Surrogate-model predictions

ML-predicted r2SCAN+rVV10 run on Rb₂HgO₂ (001)/BaZrN₂ (001) interface finished: ideal work of separation (W_sep) = 1.1 J m⁻²
ML-predicted r2SCAN+rVV10 run on RuO₂ (110)/HfRu (110) interface finished: ideal work of separation (W_sep) = 4.3 J m⁻²
ML-predicted r2SCAN+rVV10 run on Im-3m Na(100) on Fm-3m MgS(100) (remark: this method failed a lab check: work of separation) finished: ideal work of separation (W_sep) = 0.4 J m⁻²
ML-predicted r2SCAN+rVV10 run on Fm-3m Pt(100) on I4/mcm Mo2B(101) finished: ideal work of separation (W_sep) = 5.7 J m⁻²